Approximate values from a learned model for possibly hypothetical materials (not first-principles results):

[ML-r2SCAN+U shifted to the HSE06 gap] Cs3F9Tl2U in R-3c: optical constant n at 589 nm = 1.6
[ML-r2SCAN shifted to the HSE06 gap] Ba2BiO11V3 in P21/c: optical constant n at 589 nm = 2.1
[ML-r2SCAN shifted to the HSE06 gap] Ca2NbO4 in Pbam: optical constant n at 589 nm = 2.1
[ML-r2SCAN+rVV10 shifted to the HSE06 gap] GeNiSe3 in C2/m: optical constant n at 589 nm = 3.5
[ML-r2SCAN+U shifted to the HSE06 gap] NiO8Te3Zn in C2: optical constant n at 589 nm = 2.1
[ML-r2SCAN+rVV10 shifted to the HSE06 gap] HgTe4Zn3 in P3m1: optical constant n at 589 nm = 3.2
[ML-r2SCAN+rVV10 shifted to the HSE06 gap] C20H32MnCl6O12 in P-1: optical constant n at 589 nm = 1.6
[ML-r2SCAN+rVV10 shifted to the HSE06 gap] Pb4MgSe5 in R-3m: optical constant n at 589 nm = 4.8
[ML-r2SCAN+rVV10 shifted to the HSE06 gap] C12F18O2Zn in P-1: optical constant n at 589 nm = 1.6
[ML-r2SCAN+rVV10 shifted to the HSE06 gap] C2H12N6O8Se2Zn in I-42d: optical constant n at 589 nm = 1.7
[ML-r2SCAN shifted to the HSE06 gap] AgCuSSe2Zr in Cmcm: optical constant n at 589 nm = 4.0
[ML-r2SCAN+rVV10 shifted to the HSE06 gap] Ge6H5Br3Se in C2/c: optical constant n at 589 nm = 2.9
[ML-r2SCAN+rVV10 shifted to the HSE06 gap] Sr3As2 in R-3c: optical constant n at 589 nm = 3.2
[an ML model of an independent-particle absorption spectrum (r2SCAN, shifted to HSE06's gap)] BiCaCdO3 in P-1: optical constant n at 589 nm = 2.6
[ML-r2SCAN shifted to the HSE06 gap] BaS8Si2Te in R-3: optical constant n at 589 nm = 3.3
[an ML model of an independent-particle absorption spectrum (r2SCAN, shifted to HSE06's gap)] Pb6La2O9 in Cccm: optical constant n at 589 nm = 2.4
[ML-r2SCAN+U+rVV10 shifted to the HSE06 gap] RbNaMnCl4 in P21/m: optical constant n at 589 nm = 1.7
[ML-r2SCAN+rVV10 shifted to the HSE06 gap] Br23Cs6HgIn3 in P21: optical constant n at 589 nm = 2.1
[ML-r2SCAN+rVV10 shifted to the HSE06 gap] Cl8CrH2Np in P-1: optical constant n at 589 nm = 1.9
[ML-r2SCAN shifted to the HSE06 gap] Al2La2O7 in P1: optical constant n at 589 nm = 1.9
[ML-r2SCAN+rVV10 shifted to the HSE06 gap] Si6SbS2Cl10 in P21: optical constant n at 589 nm = 2.1
[ML-r2SCAN shifted to the HSE06 gap] HfN2Sr in Pna21: optical constant n at 589 nm = 2.4
[ML-r2SCAN shifted to the HSE06 gap] Ac3AlO6 in Pnma: optical constant n at 589 nm = 1.9
[ML-r2SCAN shifted to the HSE06 gap] Ba3InLaP4 in R3m: optical constant n at 589 nm = 3.5